ML-r2SCAN+rVV10 predicts that orthorhombic Mg<sub>5</sub>P<sub>2</sub>OSe (No. 36) has an energy offset between the first and second valence bands of 0.078 eV.
ML-r²SCAN predicts that rhombohedral Ag<sub>2</sub>Zr<sub>3</sub>OF<sub>12</sub> (No. 166) has an energy offset between the first and second valence bands of 0.000 eV.
ML-r2SCAN+rVV10 predicts that triclinic Ca<sub>3</sub>YCoHf<sub>6</sub>Ti<sub>5</sub>O<sub>28</sub> (No. 1) has an energy offset between the first and second valence bands of 0.018 eV.
ML-r²SCAN predicts that SrPtO3 (P6322) has an energy offset between the first and second valence bands of 0.012 eV.
ML-r2SCAN+rVV10 gives orthorhombic BaYAgTe<sub>2</sub>S (No. 63) an energy offset between the first and second valence bands of 0.026 eV.
ML-r²SCAN gives tetragonal SrAgSeF (No. 129) an energy offset between the first and second valence bands of 0.000 eV.
ML-r2SCAN+rVV10 gives monoclinic C<sub>14</sub>H<sub>6</sub>I<sub>2</sub>S<sub>4</sub> (No. 14) an energy offset between the first and second valence bands of 0.000 eV.
ML-r²SCAN gives AgBi2CuO2Se2 (P-4m2) an energy offset between the first and second valence bands of 0.086 eV.
ML-r²SCAN predicts that triclinic Cs<sub>3</sub>Na<sub>2</sub>Tl<sub>2</sub>AtO<sub>8</sub> (No. 2) has an energy offset between the first and second valence bands of 0.083 eV.
ML-r²SCAN gives LiSrLuO3 (C2/m) an energy offset between the first and second valence bands of 0.007 eV.
ML-r2SCAN+rVV10 predicts that orthorhombic RbKSnS<sub>2</sub> (No. 44) has an energy offset between the first and second valence bands of 1.093 eV.
ML-r2SCAN+rVV10 gives orthorhombic AcInSiGe<sub>3</sub>S<sub>10</sub> (No. 31) an energy offset between the first and second valence bands of 0.002 eV.